formula; symmetry; case; theory; result
hexagonal WRh3; P6_3/mmc; (0001) surface; ML-RPBE; adsorption energy of H by RPBE -0.58 eV
monoclinic Mg5In5Sn2; C2/m; (1 1 1) surface; an ML model of the study of adsorption in HSE06 (starting from r2SCAN's structures); adsorption energy of O by HSE06 -0.83 eV
orthorhombic MgZn2Se3; Cmc2_1; (0 1 0) surface; an ML model of the study of adsorption in HSE06 (starting from r2SCAN+rVV10's structures); adsorption energy of S by HSE06 0.88 eV
triclinic B28C3; P1; (0 0 1) surface; ML-RPBE; adsorption energy of CO by RPBE -1.60 eV
monoclinic NaCo5Te8; C2/m; (2 0 -1) surface; an ML model of the study of adsorption in HSE06+D4 (starting from r2SCAN's structures); adsorption energy of H by HSE06+D4 0.18 eV
tetragonal VPt12Zn3; P4/mmm; (1 1 0) surface; an ML model of the study of adsorption in HSE06+D4 (starting from r2SCAN's structures); adsorption energy of H by HSE06+D4 -0.81 eV
tetragonal Fe2OsAl; P4/nmm; (1 0 1) surface; an ML model of the study of adsorption in HSE06 (starting from r2SCAN's structures); adsorption energy of H by HSE06 -0.90 eV
tetragonal TbGa5In2; I4/mmm; (1 1 4) surface; ML-r2SCAN; adsorption energy of C by r2SCAN 3.40 eV
CaRu4Au4; I4/mmm; (116) surface; ML-RPBE; adsorption energy of N by RPBE 0.08 eV
tetragonal Zr2Si2SbTe; P4mm; (0 0 1) surface; ML-RPBE; adsorption energy of COOH by RPBE 0.12 eV
Hf3Zr11Ti2Fe3Ge12; P63/mmc; (10-12) surface; ML-RPBE; adsorption energy of CO by RPBE -2.28 eV
rhombohedral Pd3Se4; R-3m; (01-12) surface; an ML model of the study of adsorption in HSE06 (starting from r2SCAN's structures); adsorption energy of H by HSE06 -0.07 eV
tetragonal Ti2CuBi3; P-4m2; (1 1 0) surface; ML-RPBE; adsorption energy of CO by RPBE -1.32 eV
trigonal cesium gadolinium sulfate (CsGd(SO4)2); P-3; (21-30) surface; ML-r2SCAN; adsorption energy of OH by r2SCAN 1.73 eV
cubic Ni20Al3B6; Fm-3m; (1 1 0) surface; ML-RPBE; adsorption energy of H by RPBE -0.62 eV
hexagonal Ba2Co12Si7; P-6; (10-10) surface; ML-r2SCAN; adsorption energy of S by r2SCAN -2.68 eV
ScMoGe; Pnma; (210) surface; ML-BEEF-vdW, on RPBE's structures; adsorption energy of CO by BEEF-vdW -2.19 eV
monoclinic Zn5CN2; P2_1; (1 0 -1) surface; ML-r2SCAN; adsorption energy of N by r2SCAN 0.91 eV
orthorhombic MgIrB; Cmcm; (0 1 0) surface; ML-r2SCAN; adsorption energy of N by r2SCAN -0.28 eV
orthorhombic titanium disilicide (TiSi2); Pnma; (0 0 1) surface; ML-r2SCAN; adsorption energy of OH by r2SCAN -1.14 eV
orthorhombic CaYSbTe4; Pnma; (1 0 0) surface; an ML model of the study of adsorption in HSE06+D4 (starting from r2SCAN's structures); adsorption energy of CO by HSE06+D4 -0.47 eV
Tm5ZnSn2Sb2As2; I4/mcm; (110) surface; an ML model of the study of adsorption in HSE06 (starting from r2SCAN's structures); adsorption energy of CO by HSE06 -1.07 eV
hexagonal CsTa16C8Pb4Se8; P-6m2; (0001) surface; ML-RPBE; adsorption energy of OH by RPBE 0.72 eV
cubic LaPt7; Fm-3m; (2 1 0) surface; ML-RPBE; adsorption energy of N by RPBE 0.34 eV
cubic TiTaW2C4; P-43m; (2 2 1) surface; an ML model of the study of adsorption in HSE06 (starting from r2SCAN's structures); adsorption energy of NH3 by HSE06 -1.33 eV
Ni3As; I-4; (110) surface; an ML model of the study of adsorption in HSE06 (starting from r2SCAN's structures); adsorption energy of CO by HSE06 -1.57 eV
orthorhombic yttrium sulfide (Y2S3); Fddd; (0 1 1) surface; ML-r2SCAN; adsorption energy of F by r2SCAN -0.19 eV
Nb4Si3; C2/c; (110) surface; ML-RPBE; adsorption energy of N by RPBE -1.22 eV
tetragonal NbMgAg; P4/nmm; (0 0 1) surface; ML-RPBE; adsorption energy of O by RPBE -1.10 eV
Fe4GeAs3; Pm; (101) surface; ML-RPBE; adsorption energy of N by RPBE 0.40 eV
triclinic Li2Mn2SiHgAs4; P1; (1 -1 0) surface; an ML model of the study of adsorption in HSE06+D4 (starting from r2SCAN+rVV10's structures); adsorption energy of S by HSE06+D4 -0.87 eV
TiNbB4; P6/mmm; (10-12) surface; ML-RPBE; adsorption energy of CO by RPBE -1.21 eV